Estimated by a model fitted to DFT

wurtzite GaN, complex of Sc substituting for Ga and a N interstitial by surrogate HSE06 (remark: shallow levels aren't counted) => +1/0 ionization level above the VBM 1.69 eV
4H-SiC in P63mc, Mg_Si-Pd_C complex by surrogate HSE06 (remark: shallow levels aren't counted) => 0/-1 level, VBM-referenced 1.7 eV
monoclinic ZrO2 in P21/c, complex of an Ag_Zr substitution and strontium at a zirconium site by ML-HSE06 (remark: shallow levels aren't counted) => -4/-5 level, VBM-referenced 2.48 eV
silicon, single Pd atom replacing Si and substitutional Au on the Si site on neighbouring sites by ML-estimated HSE06 (remark: shallow levels aren't counted) => position of the 0/-1 level above the VBM 0.6 eV
α-Al2O3 in R-3c, vacant O site paired with a single Na interstitial at nearest-neighbour distance by estimated HSE06 (remark: shallow levels aren't counted) => thermodynamic charge transition level (+3/+1) from the valence band 3.04 eV
m-HfO2, Se substituting for O and the C interstitial side by side by surrogate HSE06 (remark: shallow levels aren't counted) => +2/0 thermodynamic level (from VBM) 2.96 eV